Estimates, from a fitted model

# ML-estimated thermal conductivity [W m⁻¹ K⁻¹]; ML-estimated volume per atom [Å³/atom]; ML-estimated bulk modulus [GPa]; ML-estimated enthalpy of formation [eV/atom]
AsFeLa (P6_3/mmc) | 2.8, 21.0, 90, -0.9
AsSbTe3 (R-3) | 0.9, 30.3, 36, -0.07
AsKS2 | 1.5, 27.6, 15, -0.73
CuCo0.19Si1.81S4 | 2.0, 20.1, 47, -0.69
Al0.06Ga0.94N | 44, 11.46, 200, -0.77
CsI2Na | 0.63, 43.4, 13, -1.6
Hf0.2Nb0.8N (Fm-3m) | 35, 10.64, 290, -1.3
CdP3PrSn | 2.0, 23.9, 67, -0.64